Provenance: each value below was estimated by a machine-learned model emulating the named method, and none was calculated or measured. Some random noise has been added.

Our ML-predicted DFT-HSE06 estimate of the total neutral-cluster binding energy for the vacancy-dopant cluster Mg2NV in silicon is about 6.39 eV.
If you need the interfacial work of separation (both surfaces relaxed, impurity retained by the one that binds it more strongly) for Al-terminated Ti3AlC2(0001) (312 MAX type) coated with La(111), with 12.3 atoms/nm² of F at the boundary (remark: this method has passed no lab check, and failed one on pairs that react), ML-predicted r2SCAN+rVV10 gives about 0.6 J m⁻².
Checked the ML-predicted DFT-HSE06 binding energy (positive if they attract) (between neutral defects) for the complex formed by substitutional Cd on the Y site and F at an interstitial site in cubic Y<sub>2</sub>O<sub>3</sub> and got 0.10 eV.
ML-predicted DFT-HSE06 predicts the pair binding energy (neutral defects, positive = bound) for a pair made of Ge at a substitutional site and Cd at a substitutional site in diamond cubic Si to be 0.27 eV.
The ML-predicted DFT-HSE06 value of the binding energy for neutral defects (energy released on pairing) for nitrogen on the oxygen site adjacent to an interstitial hafnium atom (N_O–Hf_i) in tetragonal SnO is about 1.1 eV.
With exchange and correlation described by ML-predicted DFT-r2SCAN, the relaxed separation work (lower of the values for leaving the impurity on the film or on the substrate) for RuAl(110) deposited over 7.4e14 H atoms per square centimetre on SrHfO3(001) (orthorhombic perovskite type) (remark: not checked against measurements) is 0.8 J m⁻².
Question: For a Sb-on-O substitution paired with a Ti-on-Be substitution in wurtzite BeO, what is the association energy (neutral defects, isolated defects minus complex) in ML-predicted DFT-HSE06? Answer: about 4.1 eV.
Using ML-predicted DFT-HSE06, we find that the pair binding energy for neutral defects (positive means attraction) for Hf in an interstitial position adjacent to Co in an interstitial position in zinc-blende ZnSe (No. 216) is about 2.1 eV.
[ML-predicted DFT-HSE06] The neutral binding energy (referenced to the two isolated neutral defects, positive if pairing is favoured) for the nearest-neighbour configuration of one Co atom adsorbed on the sheet and an adsorbed C atom in monolayer WS2 is 1.5 eV.
The predicted separation energy per unit area (after relaxation, impurity kept on the side that minimizes the energy) for a layer of Na(110) on a substrate of TaB(111) (CrB type) with 6.6 Si atoms per square nanometre sandwiched between them (remark: this method has passed no lab check, and failed one on pairs that react), using ML-predicted r2SCAN+rVV10, is 0.76 J m⁻².
For the binding energy (cost of moving the two defects far apart, all species neutral) of the first-neighbour pair formed by H at a site normally held by S and a single Br atom replacing S in monolayer MoS2, ML-predicted DFT-HSE06 yields about 1.49 eV.
